Values estimated by a neural network for known or invented materials (not first-principles results):

Calculations on C₁₄H₁₃O₃ in No. 1 with ML-r²SCAN+rVV10 shifted to the HSE06 gap yield a direct optical absorption onset E_onset at 10 μm⁻¹ of 3.60 eV.
With ML-r²SCAN+rVV10 shifted to the HSE06 gap, we obtain for Hg₆Sb₅Br₇ in No. 205 a direct optical absorption onset E_onset at 10 μm⁻¹ of 2.54 eV.
With ML-r²SCAN+U+rVV10 shifted to the HSE06 gap, we obtain for SrFe₃Br₉Cl₂ in No. 1 a direct optical absorption onset E_onset at 10 μm⁻¹ of 2.93 eV.
Calculations on BeBi₂S₄ in No. 121 with ML-r²SCAN shifted to the HSE06 gap yield a direct optical absorption onset E_onset at 10 μm⁻¹ of 2.42 eV.
With ML-r²SCAN shifted to the HSE06 gap + SOC, we obtain for FrLiCdTe2 in P21 a direct optical absorption onset E_onset at 10 μm⁻¹ of 3.11 eV.
With ML-r²SCAN+rVV10 shifted to the HSE06 gap, we obtain for Cs₂KPb₂Cl₇ in No. 139 a direct optical absorption onset E_onset at 10 μm⁻¹ of 3.78 eV.
With ML-r²SCAN+U+rVV10 shifted to the HSE06 gap, we obtain for CsLiPbCl₄ in No. 11 a direct optical absorption onset E_onset at 10 μm⁻¹ of 5.26 eV.
Calculations on C15H9NO6 in P-1 with ML-r²SCAN+rVV10 shifted to the HSE06 gap yield a direct optical absorption onset E_onset at 10 μm⁻¹ of 3.29 eV.
With ML-r²SCAN shifted to the HSE06 gap, we obtain for Ba₄Nb₂O₉ in No. 15 a direct optical absorption onset E_onset at 10 μm⁻¹ of 5.32 eV.
With ML-r²SCAN+rVV10 shifted to the HSE06 gap, we obtain for Rb₄Cu₃SnMo₂O₁₂ in No. 8 a direct optical absorption onset E_onset at 10 μm⁻¹ of 3.41 eV.
With ML-r²SCAN shifted to the HSE06 gap, we obtain for SrCuAlSe₃ in No. 11 a direct optical absorption onset E_onset at 10 μm⁻¹ of 3.23 eV.
With ML-r²SCAN shifted to the HSE06 gap + SOC, we obtain for BiSrF₅ in No. 8 a direct optical absorption onset E_onset at 10 μm⁻¹ of 5.71 eV.
Calculations on Pr₂₅TaO₄₀ in No. 5 with ML-r²SCAN shifted to the HSE06 gap yield a direct optical absorption onset E_onset at 10 μm⁻¹ of 5.74 eV.
With ML-r²SCAN shifted to the HSE06 gap, we obtain for Sr₃WO₆ in No. 12 a direct optical absorption onset E_onset at 10 μm⁻¹ of 5.03 eV.
Calculations on xanthoconite (Ag₃AsS₃) with ML-r²SCAN shifted to the HSE06 gap yield a direct optical absorption onset E_onset at 10 μm⁻¹ of 2.96 eV.
Calculations on KAu(SeO₄)₂ in No. 12 with ML-r²SCAN shifted to the HSE06 gap yield a direct optical absorption onset E_onset at 10 μm⁻¹ of 3.98 eV.
With ML-r²SCAN+rVV10 shifted to the HSE06 gap, we obtain for Mg₆AsP₂Br₃ in No. 12 a direct optical absorption onset E_onset at 10 μm⁻¹ of 3.68 eV.
Calculations on LiY₃B₂₄H₂₈ in No. 1 with ML-r²SCAN shifted to the HSE06 gap yield a direct optical absorption onset E_onset at 10 μm⁻¹ of 3.32 eV.
Calculations on Rb₉NaCaBi₂As₂ in No. 149 with ML-r²SCAN shifted to the HSE06 gap + SOC yield a direct optical absorption onset E_onset at 10 μm⁻¹ of 1.64 eV.
With ML-r²SCAN shifted to the HSE06 gap, we obtain for RbH₂BiO₃ in No. 33 a direct optical absorption onset E_onset at 10 μm⁻¹ of 4.63 eV.
Calculations on AgTl5Se8 in C2 with ML-r²SCAN shifted to the HSE06 gap yield a direct optical absorption onset E_onset at 10 μm⁻¹ of 1.46 eV.
With ML-r²SCAN+rVV10 shifted to the HSE06 gap, we obtain for Ga₂GeTe₂S₂ in No. 87 a direct optical absorption onset E_onset at 10 μm⁻¹ of 2.23 eV.
With ML-r²SCAN+U shifted to the HSE06 gap, we obtain for Ca₂CoIrO₆ in No. 14 a direct optical absorption onset E_onset at 10 μm⁻¹ of 1.59 eV.
With ML-r²SCAN shifted to the HSE06 gap, we obtain for SrSb₂O₄ in No. 80 a direct optical absorption onset E_onset at 10 μm⁻¹ of 4.29 eV.
Calculations on Sr3SnO4Br2 in Amm2 with ML-r²SCAN shifted to the HSE06 gap yield a direct optical absorption onset E_onset at 10 μm⁻¹ of 5.48 eV.
With ML-r²SCAN+rVV10 shifted to the HSE06 gap, we obtain for C₁₆H₁₉FO₃Se in No. 4 a direct optical absorption onset E_onset at 10 μm⁻¹ of 4.94 eV.
Calculations on Mg₃(TeO₃)₂Cl₂ in No. 12 with ML-r²SCAN+rVV10 shifted to the HSE06 gap yield a direct optical absorption onset E_onset at 10 μm⁻¹ of 5.38 eV.
With ML-r²SCAN+rVV10 shifted to the HSE06 gap, we obtain for Cs₂CaCe₂S₆ in No. 12 a direct optical absorption onset E_onset at 10 μm⁻¹ of 2.77 eV.
Calculations on Sr7Ru2O12 in R32 with ML-r²SCAN shifted to the HSE06 gap yield a direct optical absorption onset E_onset at 10 μm⁻¹ of 3.06 eV.
Calculations on FrCrO₃F in No. 9 with ML-r²SCAN shifted to the HSE06 gap yield a direct optical absorption onset E_onset at 10 μm⁻¹ of 4.63 eV.
Calculations on CaVF₆ in No. 12 with ML-r²SCAN shifted to the HSE06 gap yield a direct optical absorption onset E_onset at 10 μm⁻¹ of 6.06 eV.
Calculations on La₂MoTe₆O₁₈ in No. 158 with ML-r²SCAN+rVV10 shifted to the HSE06 gap yield a direct optical absorption onset E_onset at 10 μm⁻¹ of 4.23 eV.